Approximate values from a learned model for known or invented materials (not simulated directly)

* VSnMnO6 (space group P4_2nm, tetragonal): ML-r2SCAN+U compression modulus 227 GPa
* InMgKS3 (space group Cmcm, orthorhombic): ML-r2SCAN+rVV10 compression modulus 36.3 GPa